Estimates, from a fitted model

Columns: ML-estimated formation energy [eV/atom]; ML-estimated mean atomic volume [Å³ per atom]; ML-estimated volume modulus [GPa]
Cs3CeBr6: -2.17, 44, 13
tetragonal HfP$_3$ (#139): -0.76, 16.7, 120
RbBeBr$_3$: -1.63, 31, 13
AlFe$_3$SnF$_{15}$: -2.80, 13.2, 29
Nb$_{4.77}$TeSe$_3$: -0.71, 19.3, 110
Rb$_2$LuBr$_6$: -2.03, 35, 14
EuIn2Pb3: -0.35, 29, 39
Al$_{0.27}$Sc$_{0.73}$N: -1.98, 10.6, 210
Re$_2$As: -0.06, 14.8, 270
Rb2H4O3: -1.39, 13.1, 19
CePt$_2$: -1.05, 19.3, 160
TbTi2AsO8: -2.95, 12.1, 150
IrSe$_3$: -0.40, 19.7, 100
LaAu$_5$: -0.42, 20, 110
Na$_2$Zn$_3$Sb$_4$O$_{14}$: -1.77, 11.8, 130
RbBi: -0.44, 43, 15
MgH$_{20}$N$_2$F$_{28}$: -1.68, 10.2, 12
Gd$_3$FeO$_6$: -3.30, 13.8, 150
La3Sb5O12: -2.39, 17.2, 54
Hf$_2$Pt: -0.89, 19.5, 170
V$_7$Co$_3$Pt$_4$: -0.35, 13.3, 230
ErPt: -1.20, 21, 120
Ca$_4$Co$_2$Si$_2$Ge: -0.54, 22, 60
monoclinic RbFeI$_4$ (#14): -0.82, 41, 11
Ba$_3$NiSe$_4$: -1.77, 30, 40
LaIn$_2$I$_9$: -0.96, 42, 12
MnGa$_2$: -0.19, 15.9, 79
K$_2$TlSn$_2$PdBr$_{11}$: -1.08, 33, 14
TlRhF$_6$: -1.81, 13.5, 34
Mg$_2$Ga$_3$B: -0.15, 16.6, 71
Ni$_2$FeMo$_3$O$_{12}$: -1.79, 12.6, 100
K$_{0.5}$Bi$_{1.5}$O$_3$: -1.25, 16.7, 61